Calculated results with some random noise added

approximate hybrid DFT (HSE06) run on beta-Si3N4 (P6_3/m), Ge–H defect pair (Ge_Si–H_i) finished: transition level above valence band (+1/-1) = 3.31 eV